Throughout this document, values are a machine-learned model's estimates of what the named functional would produce, not calculations or measurements. Some random noise has been added.

For the segregation energy (best interface site versus semiconductor bulk, negative values favour pile-up) for the Hf5Ge3 (Mn5Si3 type)/Si(111) heterointerface hosting substitutional B (remark: an idealized interface), the ML-estimated r2SCAN value is -1.37 eV.
ML-estimated r2SCAN puts the segregation energy (best interface site versus semiconductor bulk, negative values favour pile-up) for substitutional Mg at the interface between Lu3Si5 and Ge(001) (remark: an idealized interface) at -2.12 eV.
Note that the ML-estimated r2SCAN segregation energy (minimum dopant energy over interface sites minus its energy within the semiconductor) for substitutional Sb on the Si site in the interfacial region of Ba/Si(001) (remark: an idealized interface) is -1.0 eV.
If you need the segregation energy (energy change on moving the dopant from inside the semiconductor to its most stable interface site) for Au on SiGe(001) with substitutional Se at the interface (remark: an idealized interface), ML-estimated r2SCAN gives -1.6 eV.
[ML-estimated r2SCAN] The interfacial dopant segregation energy for a single Ag interstitial at the boundary between Ge(001) and a film of Ni3Ge (remark: an idealized interface) is -2.3 eV.
The ML-estimated r2SCAN solute segregation energy (energy with the dopant at its preferred interface site less that with it in the semiconductor) for the S_i defect at an interface site in the W/Ge(001) stack (remark: an idealized interface) is -1.9 eV.
The ML-estimated r2SCAN bulk-to-interface segregation energy for an interface between ScPt and Si(111) containing an interstitial Hf atom (remark: an idealized interface) is about -2.5 eV.
The entry for the Pd/SiGe(110) heterointerface hosting one As atom in place of a host Si atom (remark: an idealized interface) records the ML-estimated r2SCAN bulk-to-interface segregation energy as -1.1 eV.
[ML-estimated r2SCAN] The best-site segregation energy (interface minus semiconductor interior) for the Zn interstitial in the interfacial region of Sc/Ge(110) (remark: an idealized interface) is -3.0 eV.
The predicted bulk-to-interface transfer energy (dopant energy at the best interface site minus that in the semiconductor) for amorphous Si0.6Ca0.4O1.16N0.29 on SiGe(001) with a substitutional Sb atom at the interface (remark: an idealized interface; a learned potential made the glass), using ML-estimated r2SCAN, is about -0.94 eV.
